ML-r2SCAN gives CrRuRh2 (Pmm2, no. 25) a shear modulus of 140 GPa.
ML-r2SCAN gives amorphous Zr51Ge49 oxide (remark: a learned potential made the glass) a static dielectric constant of 14.1.
ML-r2SCAN gives Cd2VIO7 (Pc, no. 7) a conduction-band effective mass of 2.43 m₀.
ML-r2SCAN gives the (110) surface plane of HfBe12 (I4/mmm, no. 139) an electron work function of 4.72 eV.
ML-r2SCAN gives crystalline Zr3Ta on amorphous ZrO2 (remark: a learned potential made the glass; this method failed a lab check) an effective work function of 3.61 eV.
ML-r2SCAN predicts that Ca12Mo3WO24 (I41/amd, no. 141) (remark: without LO-TO splitting) has a highest phonon wavenumber at q = 0 (without LO–TO splitting) of 863 cm^-1.
ML-r2SCAN gives Cu at infinite dilution in Al (aluminium) a ΔH_sol (elemental solute reference) of -0.09 eV.
ML-PBEsol gives CaZn2B2 (I4/mmm, no. 139) a compression modulus of 98 GPa.
ML-HSE06 predicts that the (100) surface plane of Mn2TaBiO6 (P21/c, no. 14) (from the bulk band edges) has an ionization energy of 5.27 eV.
ML-r2SCAN with HSE06 band edges predicts that the H interstitial (H_i) in InO (indium(II) oxide) (I4/mmm, no. 139) (growth conditions most conducive to defect formation) (remark: further charges may be stable) has a defect formation energy E^f for a mid-gap Fermi level of 0.99 eV.
ML-r2SCAN gives Sr2Ir2Al (C2/c, no. 15) a compression modulus of 78 GPa.
ML-HSE06+SOC predicts that the interface of ZnSe with Si0.5Ge0.375Sn0.125, strained to GaAs (110) (remark: this method failed a lab check) has a CBO (Si0.5Ge0.375Sn0.125 relative to ZnSe) of -0.17 eV.
ML-r2SCAN with HSE06 band edges gives a Zr-on-Er substitution (ZrEr) in ErMoO4F (P21/c, no. 14) (remark: further charges may be stable; 4f levels left out) an ε(+/0) − Ev of 3.98 eV.
ML-r2SCAN+rVV10 with HSE06 band edges predicts that monolayer SnSe2 on In(101) (remark: this method failed a lab check) has a barrier height ΦBn of 0.03 eV.
ML-r2SCAN+rVV10 with HSE06 band edges gives P-6m2 WC(10-10) on R-3m Bi2Te2Se(0001) (remark: this method failed a lab check) a barrier height ΦBn of -0.23 eV.
ML-r2SCAN+U gives Mn3Al4V3Ga2O18 (P-3m1, no. 164) a hole effective mass of 12.4 m₀.
ML-r2SCAN+rVV10 with HSE06 band edges gives P63/mmc MoTe2(0001) on R-3m B6P(0001), fit 2 a VBO (MoTe2 relative to B6P) of 1.66 eV.
ML-r2SCAN gives amorphous Sr49Al33Sb18 oxide (remark: a learned potential made the glass) a form. energy of -2.92 eV/atom.
ML-r2SCAN gives a largely disordered MgSr gate electrode on a-ZrO2, with 7 interfacial O atoms per nm² (remark: a learned potential made the glass; this method failed a lab check) an effective work function of 3.45 eV.
ML-r2SCAN+rVV10 predicts that SrTe2 (C2/c, no. 15) has a conduction-band effective mass of 0.201 m₀.
ML-HSE06 predicts that Ba4Mg2Al3C9O15N9 (R3) has a predicted VBM–CBM gap of 5.91 eV.
ML-r2SCAN predicts that Rb2Cu2HfSe4 (P42/mcm, no. 132) has a conduction-band effective mass of 0.47 m₀.
ML-HSE06 predicts that AgSbS2 (silver antimony disulfide) (C2/c, no. 15) has a predicted VBM–CBM gap of 2.11 eV.
an ML model of a dielectric-dependent hybrid+SOC gives the interface of KxAg1−xNbO3 (x = 0.5) with CaSnO3, strained to SrTiO3 (001) (remark: this method failed a lab check) a VBO (K0.5Ag0.5NbO3 relative to CaSnO3) of 1.27 eV.